Estimates, from a fitted model

Ba4Ge3O9I2 is known to have a room-temperature ML-estimated band gap of 4.42 electronvolts.
Ba19Al8N7 is known to have a room-temperature ML-estimated highest phonon frequency of 390 cm⁻¹.
K3Mo6BeCl15 is known to have a room-temperature ML-estimated band gap of 3.95 electronvolts.
MnGa2SnS5 is known to have a room-temperature ML-estimated band gap of 2.28 electronvolts.
LuIn(VO4)2 is known to have a room-temperature ML-estimated band gap of 2.98 electronvolts.
AlDyMoO6 is known to have a room-temperature ML-estimated band gap of 3.44 electronvolts.
CaHfF6 is known to have a room-temperature ML-estimated enthalpy of formation of -4.12 eV per atom.
Eu4Ti8WO25 is known to have a room-temperature ML-estimated enthalpy of formation of -3.33 eV per atom.